# Learned estimates of DFT results for materials that may not exist (not calculations)

## barium molybdenum sulfide Ba2MoS4 (Immm)
ML-r2SCAN+U results
Drude plasma energy ħΩ_p: 1.75 eV

## C20H15AgN2S (C2/c)
ML-r2SCAN+rVV10 results
modulus of elasticity in shear: 5.0 GPa

## calcium aluminum palladium oxide Ca2AlPdO6 (P21/c)
ML-HSE06 hybrid DFT results
estimated electronic band gap: 0.00 eV

## Hg2GeO4 (Fddd), N_O
ML-r2SCAN+rVV10 with HSE06 band edges results
remark: further charges may be stable
acceptor ionization energy (0/1-): 1.75 eV